Estimates, from a fitted model

Columns: ML-estimated energy gap [eV]; ML-estimated coefficient of thermal conductivity [W/(m K)]
ZrCd18Mo2Br6: 1.14, 0.74
RbBaSb: 1.32, 0.81
Ta1.8Tc1.2SBr7: 1.65, 0.95
Cs2Sn(AuO2)2: 2.80, 1.06
SrSm2O4: 5.04, 2.03
RbHoBeSe3 (space group Cmcm, no. 63): 2.75, 1.41
Ca3Sc2Cu2S2O5: 3.20, 2.71
Si0.96In0.04S: 1.61, 4.51
Sr2P1.99As0.01S6: 3.93, 1.11
CdHg2MoO6: 3.15, 1.28
EuCdBiSe4: 1.15, 0.83
K0.11H0.15As0.2Mn0.8O2.05: 1.79, 2.44
GaNi2F7: 5.92, 4.47
Sr3Ca2O5: 6.05, 6.9
Zn0.4Cd2.6P2: 0.79, 2.12
Zr0.9Nb0.1NiSn: 0.52, 7.0
V2BaTe4: 0.19, 0.84
Gd3AlFeS7: 1.59, 1.26
FeB2S4: 1.96, 5.7
Ag2Te0.94Se0.06: 0.19, 0.272
MgSmAsO: 2.00, 4.07
Ca3InCl3F6: 6.10, 1.55
TlAg(SO4)2: 2.73, 1.56
CdIn2Sn3S10: 1.90, 1.15